Approximate values: calculated results with some random noise added.

In the case of S_Ge or S_Si at the interface between Si and the Si0.75Ge0.25(001) substrate (1.66×10¹⁴ per cm²) (remark: the alloy is an ordered stand-in), the bulk-to-interface segregation energy ΔE_seg (Si0.75Ge0.25 bulk reference) from approximate r2SCAN meta-GGA is 0.04 eV.
The entry for the InAs/GaSb(001) heterostructure with an interfacial Sb atom replaced by P (1.33×10¹⁴ per cm²) records the approximate HSE06 hybrid DFT bulk-to-interface segregation energy ΔE_seg (GaSb bulk reference) as about -0.08 eV.
Density functional theory with approximate r2SCAN meta-GGA puts the segregation energy relative to bulk silicon for a substitutional Ga impurity (Ge or Si site) at the Si0.5Ge0.5-on-Si(001) interface (0.84×10¹⁴ per cm²) (remark: the alloy is an ordered stand-in) at about -0.19 eV.
The approximate HSE06 hybrid DFT value of the bulk-to-interface segregation energy ΔE_seg (In0.5Al0.5As bulk reference) for the In0.5Al0.5As/In0.5Ga0.5As(001) heterostructure with an interfacial As atom replaced by O (1.44×10¹⁴ per cm²) is about 0.04 eV.
For reference, the approximate r2SCAN meta-GGA bulk-to-interface segregation energy ΔE_seg (In0.5Ga0.5As bulk reference) for the In0.5Al0.5As/In0.5Ga0.5As(001) heterostructure with an interfacial As atom replaced by Sb (1.44×10¹⁴ per cm²) is 0.0 eV.
The approximate r2SCAN meta-GGA prediction for the bulk-to-interface segregation energy ΔE_seg (Al0.5Ga0.5As bulk reference) of the Al0.5Ga0.5As/GaAs(001) heterostructure with an interfacial As atom replaced by P (1.56×10¹⁴ per cm²) is 0.02 eV.
We consider In substituting for Al or Ga at the Al0.5Ga0.5As/GaAs(001) interface (1.56×10¹⁴ per cm²), for which the approximate HSE06 hybrid DFT bulk-to-interface segregation energy ΔE_seg (Al0.5Ga0.5As bulk reference) is 0.02 eV.
For a system consisting of S in place of N at the interface of AlN on GaN(0001) (2.85×10¹⁴ per cm²), the approximate HSE06 hybrid DFT bulk-to-interface segregation energy ΔE_seg (GaN bulk reference) is about -0.07 eV.
Question: For In_Si at the GaP/Si(001) heterointerface (1.69×10¹⁴ per cm²), what is the segregation energy relative to bulk silicon in approximate HSE06 hybrid DFT? Answer: about -0.9 eV.
Q: What is the approximate r2SCAN meta-GGA segregation energy relative to bulk silicon for the F interstitial at the interface between Ge and the Si(001) substrate (1.69×10¹⁴ per cm²)? A: -0.11 eV.
Next is the Li interstitial at the interface between Ge and the Si(111) substrate (1.95×10¹⁴ per cm²), where approximate HSE06 hybrid DFT puts the segregation energy relative to bulk germanium at about -0.1 eV.
Approximate HSE06 hybrid DFT predicts the segregation energy relative to bulk germanium for the Na interstitial at the interface between Ge and the Si(001) substrate (1.69×10¹⁴ per cm²) to be about -0.08 eV.
The approximate r2SCAN meta-GGA result for the bulk-to-interface segregation energy ΔE_seg (Si0.5Ge0.5 bulk reference) of an interstitial Li atom at the Si0.5Ge0.5-on-Si(110) interface (0.6×10¹⁴ per cm²) (remark: the alloy is an ordered stand-in) is about -0.01 eV.
For reference, the approximate HSE06 hybrid DFT bulk-to-interface segregation energy ΔE_seg (In0.25Ga0.75As bulk reference) for the In0.25Ga0.75As/GaAs(001) heterostructure with an interfacial As atom replaced by N (1.56×10¹⁴ per cm²) is about 0.02 eV.
Checked the approximate r2SCAN meta-GGA bulk-to-interface segregation energy ΔE_seg (Al0.5Ga0.5As bulk reference) for the Al0.5Ga0.5As/GaAs(001) heterostructure with an interfacial As atom replaced by O (0.78×10¹⁴ per cm²) and got about -0.04 eV.
We report the approximate r2SCAN meta-GGA segregation energy relative to bulk silicon for Br as an interstitial at the interface of Ge on Si(110) (0.8×10¹⁴ per cm²) (remark: another sort of site lies lower) as about -0.32 eV.
Approximate HSE06 hybrid DFT predicts the bulk-to-interface segregation energy ΔE_seg (GaN bulk reference) for the AlN/GaN(0001) heterojunction with an interfacial Cu interstitial (2.85×10¹⁴ per cm²) to be 0.21 eV.
